Values estimated by a neural network for materials that may not exist (not calculations):

ML-r2SCAN+rVV10 on a learned potential's paths run on ThSe2 [R3], Se migration by the vacancy mechanism, charge: -2, path: the easiest finished: diffusion energy barrier = 0.85 eV
ML-r2SCAN on a learned potential's paths run on PbZrO₃ [No. 99], Pb vacancy diffusion, ion charge: 2, path: the easiest finished: diffusion energy barrier = 2.90 eV
ML-HSE06 on a learned potential's paths run on Cu₂Nb₈O₂₁ [No. 12], O vacancy diffusion, ion charge: -2, path: the easiest finished: diffusion energy barrier = 0.92 eV
ML-r2SCAN on a learned potential's paths run on CaRu₂O₂ [No. 139], Ca vacancy diffusion, path: the easiest finished: diffusion energy barrier = 1.62 eV
ML-HSE06 on a learned potential's paths run on Gd₈V₇O₂₄ [No. 2], Gd diffusing interstitially, ion charge: 3, path: the easiest finished: diffusion energy barrier = 1.82 eV
ML-r2SCAN on a learned potential's paths run on MnAu₃Sn₄ [No. 164], Sn vacancy diffusion, path: the easiest finished: diffusion energy barrier = 0.74 eV
ML-r2SCAN+rVV10 on a learned potential's paths run on SrO [No. 129], O vacancy diffusion, ion charge: -2, path: the easiest finished: diffusion energy barrier = 0.98 eV
ML-r2SCAN on a learned potential's paths run on Ba₆PdCu [No. 163], Ba vacancy diffusion, path: the easiest finished: diffusion energy barrier = 0.43 eV
ML-HSE06 on a learned potential's paths run on Mg₄SnTi₃O₁₂ [No. 107], Mg diffusing interstitially, ion charge: 2, path: the easiest finished: diffusion energy barrier = 1.13 eV
ML-r2SCAN+rVV10 on a learned potential's paths run on double perovskite Ba₂CaTeO₆, O vacancy diffusion, ion charge: 1, path: the easiest finished: diffusion energy barrier = 0.75 eV
ML-r2SCAN on a learned potential's paths run on LaPt [No. 221], La vacancy diffusion, path: the easiest finished: diffusion energy barrier = 0.81 eV
ML-r2SCAN on a learned potential's paths run on CsPd₂Te₃ [No. 164], Te diffusing interstitially, path: the easiest finished: diffusion energy barrier = 0.40 eV
ML-r2SCAN+rVV10 on a learned potential's paths run on LiCaNi₂P₂ [No. 164], Ca vacancy diffusion, path: the easiest finished: diffusion energy barrier = 1.76 eV
ML-r2SCAN on a learned potential's paths run on Nd₃AgSiS₇ [No. 173], Nd diffusing interstitially, ion charge: 2, path: the easiest finished: diffusion energy barrier = 1.36 eV
ML-HSE06 on a learned potential's paths run on Sr₂PdTiO₆ [No. 225], Pd vacancy diffusion, ion charge: 2, path: the easiest finished: diffusion energy barrier = 3.34 eV
ML-r2SCAN+rVV10 on a learned potential's paths run on ordered Ca₂BiB₂Te₁.₅Se₆.₅ [No. 2], Se vacancy diffusion, ion charge: -2, path: the easiest finished: diffusion energy barrier = 0.93 eV